Surrogate-model predictions

Within ML-estimated HSE06, interstitially diffusing C with charge 0 in zinc-blende ZnTe is found to have a kinetic barrier to long-range diffusion of 0.75 eV.
Within ML-predicted HSE06, Mo interstitial in the +2 charge state in ZrO2 (P42/nmc) (tetragonal) is found to have an energy barrier for diffusion (excluding formation) of 2.22 eV.
A nearest-neighbor pair of a Be atom at an interstitial site and a Te_N substitution in β-Si3N4 was studied in estimated HSE06 (remark: shallow levels aren't counted), where its thermodynamic charge transition level (+1/-1) from the valence band equals 4.4 eV.
Within ML-predicted HSE06, the S_O-Sc_Hf complex in polar orthorhombic HfO2 is found to have a neutral binding energy of 1.34 eV.
Interstitial Zn atoms in the +2 charge state in C (Fd-3m) (diamond-cubic) was studied in ML-predicted r2SCAN, where its kinetic barrier to long-range diffusion equals 1.24 eV.
Within estimated r2SCAN, W_int^0 in litharge-type SnO is found to have an energy barrier for diffusion (excluding formation) of 1.15 eV.
Within estimated HSE06, interstitial Na as a nearest neighbour of the H interstitial in wurtzite GaN (remark: shallow levels aren't counted) is found to have a transition level for +2/0 relative to the VBM of 2.26 eV.
Within estimated HSE06, Sb on Si's site next to interstitial F in α-quartz SiO2 (P3221) is found to have a binding energy for all-neutral constituents of 4.85 eV.
The Al_Zn-C_i pair in zinc-blende ZnS (F-43m) was studied in estimated HSE06, where its fixed-charge binding energy for Al_Zn(+1) + C_i(-1) → Al_Zn–C_i(0) equals 1.02 eV.
Within ML-predicted HSE06, a complex of N in place of one O atom and a F atom at an interstitial site in hafnon, HfSiO4 (remark: shallow levels aren't counted) is found to have a (+3/+2) level measured from the valence band maximum of 1.36 eV.
A complex of a V_W vacancy and a Cr atom at an interstitial site in tungstenite (WS2) (P63/mmc) was studied in ML-estimated HSE06 (remark: shallow levels aren't counted), where its E_C − ε(-1/-2) equals 0.04 eV.
Within ML-estimated HSE06, an empty O lattice site immediately neighbouring an extra Be atom between lattice sites in bixbyite Y2O3 is found to have a reaction energy gain for v_O(+2) + Be_i(+2) → v_O–Be_i(+4) of -1.17 eV.